Estimates, from a fitted model

For each compound: ML-estimated fundamental gap [eV]; ML-estimated average atomic volume [Å³]
In₁.₉Sc₀.₁VTe₄ [P-3m1, #164]: 0.51 30.8
CaRbCl₃: 7.86 30.3
Cr₀.₉₉InFe₀.₀₁O₃: 2.52 10.51
Ni7Mo6SeO22: 1.76 11.50
SnPt₂S₆ [C2/m, #12]: 1.29 19.84
Be3Cl12HfRb2: 6.05 26.8
Cs₂HgBi₂Se₅: 1.28 33.5
Na₂CdSn₂S₆: 2.61 25.9
Li₂In₁.₉₅Sb₀.₀₅SiSe₆: 2.56 25.1
ZnGeSb₂: 0.54 28.1
LuScGe₂O₇: 5.54 12.63
AgBe₂BiTe₄ [I-42m, #121]: 0.57 26.4
SnZr₀.₈Ti₀.₂Se₃: 0.86 25.5
Fe₂Se₃ (diiron triselenide) [Pnma, #62]: 0.67 18.32
Cu₀.₈₈K₀.₀₆Rb₀.₀₄InTe₂: 1.00 29.9
Ba₀.₀₆Sr₀.₉₄LiP₃O₉: 8.03 12.48
CsY(NH₂)₄: 3.67 11.84
Y₂Cd₂O₅: 3.47 14.51
Cd3Te2Cl2: 2.57 28.8
Ti₀.₂Hf₀.₈O₂: 3.79 11.32
TiSeTe₀.₂₅S₀.₇₅: 0.15 21.5
Cs₃Gd₂Bi₂Br₁₅: 3.25 38.3
SnS0.02Te0.98: 0.23 31.6
CsBi5O8: 2.71 18.69
FeAl₁.₂Ga₀.₈O₄: 2.97 9.95
Sr₃Zn₂I₂O₄: 4.00 20.5
CsY₀.₅Sm₀.₅W₃O₈: 1.06 13.95
LaMg₃P₃: 1.12 22.6
RbLiTi2O5: 3.86 13.63
Cd₂V₂ZnO₈: 2.92 12.52
BaScLiS₃: 2.83 21.7
Cu₃NbTe₃.₈₂Se₀.₁₈: 1.37 25.8